# Properties predicted by machine learning for materials that may not exist

1. La5Co3 (space group I4/mcm), (101)-oriented surface: ML-r2SCAN meta-GGA E_ads(O) from r2SCAN -3.09 eV